Machine-learning estimates, not calculations

Within estimated HSE06, Cu replacing a Si atom paired with F substituting for O in α-quartz SiO2 is found to have an energy released by the reaction Cu_Si(-1) + F_O(+1) → Cu_Si–F_O(0) of 2.92 eV.
Re on Hf's site next to interstitial H in monoclinic HfO2 was studied in estimated HSE06 (remark: shallow levels aren't counted), where its 0/-1 level, VBM-referenced equals 4.12 eV.
Within ML-HSE06, Be on Zn's site next to a vacancy of O in InGaZnO4 [P2/m] (an ordered alloy) (remark: shallow levels aren't counted) is found to have a transition level for +2/0 relative to the VBM of 2.81 eV.
Within ML-predicted HSE06, Be in place of one B atom paired with La in place of one B atom in cubic BN is found to have a binding energy at E_F = the conduction band's bottom of -0.06 eV.
Within estimated HSE06, the In-on-Ti substitution with one Hf atom in place of a host Ti atom as its nearest neighbour in anatase TiO2 is found to have an equilibrium binding energy at mid-gap of -0.04 eV.
Within surrogate r2SCAN, As migration by the interstitial mechanism in SiC [F-43m] (3C, charge -1) is found to have a long-range migration barrier of 1.83 eV.
Within ML-estimated HSE06, Cl on O's site next to S on O's site in monoclinic ZrO2 is found to have a binding energy of the 0 complex of 0.38 eV.
Within ML-estimated HSE06, Br migration by the interstitial mechanism in GeO2 [P42/mnm] (rutile, charge -1) is found to have an energy barrier for diffusion (excluding formation) of 0.36 eV.
Within ML-predicted HSE06, mobile interstitial Mo with charge +1 in CdTe (zinc-blende) is found to have a migration barrier of 0.88 eV.
Within surrogate HSE06, the nearest-neighbour configuration of one Si atom in place of a host Hf atom and Fe at a site normally held by Hf in hafnon, HfSiO4 is found to have a binding energy associated with Fe_Hf(+1) + Si_Hf(0) → Fe_Hf–Si_Hf(+1) of 0.26 eV.
Within ML-HSE06, phosphorus substituting for germanium beside substitutional aluminum on the silicon sublattice in zinc-blende SiGe (an ordered alloy) is found to have an energy lowering upon pairing, Al_Si(-1) + P_Ge(+1) → Al_Si–P_Ge(0) of 0.73 eV.
Within ML-estimated r2SCAN, mobile interstitial Sn [0] in Si2N2O (orthorhombic) is found to have a rate-limiting migration barrier of 0.88 eV.
Within estimated HSE06, the Si_Mo-Cl_i pair in bulk 2H-MoS2 is found to have a binding energy for Si_Mo(-1) + Cl_i(+1) → Si_Mo–Cl_i(0) of 1.31 eV.
Within ML-HSE06, an interstitial H atom in the first coordination shell of the Se-on-C substitution in C [Fd-3m] is found to have a binding energy for Se_C(0) + H_i(0) → Se_C–H_i(0) of 1.9 eV.
Within estimated r2SCAN, Y migration by the interstitial mechanism in Si [Fd-3m] (diamond-cubic, charge +1) is found to have a migration enthalpy of 1.57 eV.
Ti migration by the vacancy mechanism in GaSb [F-43m] (zinc-blende, on Ga's site, paired with a vacancy of Ga, charge -1) was studied in ML-estimated r2SCAN, where its long-range migration barrier equals 1.77 eV.
Within surrogate HSE06, the Fe_Ga-Mn_Ga pair in hexagonal GaN is found to have a binding energy at E_F = the conduction band's bottom of -0.22 eV.
Within estimated HSE06, the 1NN complex of Sn at a site normally held by Ge with interstitial N in Ge-I (remark: shallow levels aren't counted) is found to have a E_C − ε(+1/0) of 0.46 eV.
The C_Al-Fe_i pair in α-Al2O3 was studied in ML-predicted HSE06 (remark: shallow levels aren't counted), where its CBM-referenced depth of ε(-3/-4) equals 0.29 eV.
Within estimated HSE06, mobile interstitial Au in the -1 charge state in orthorhombic YF3 is found to have a kinetic barrier to long-range diffusion of 0.91 eV.
A complex of Mo at a Ca site and Sc in place of one Ca atom in fluorite CaF2 was studied in ML-HSE06 (remark: shallow levels aren't counted), where its transition level above valence band (+1/0) equals 7.56 eV.
The nearest-neighbour pair of Mg occupying one O site and one Zr atom in place of a host Mg atom in rock-salt MgO was studied in ML-HSE06 (remark: shallow levels aren't counted), where its energy of the -1/-2 transition below the conduction band bottom equals 0.33 eV.
As on In's site next to Ta on Ga's site in In0.5Ga0.5As, with In and Ga in alternate (001) planes (the real alloy is mostly random) was studied in ML-predicted HSE06 (remark: shallow levels aren't counted), where its E(+1/0) − E_VBM equals 0.57 eV.
Within ML-predicted r2SCAN, Au in interstitial configuration carrying total charge +1 in InP [F-43m] (zinc-blende) is found to have a migration barrier of 0.67 eV.